# Surrogate-model predictions for materials that may not exist

The (230) surface of beryllium cadmium zinc oxide (BeCdZn2O4) (space group Pmn2_1) was studied in ML-r²SCAN, where its specific surface energy equals 1.02 J/m².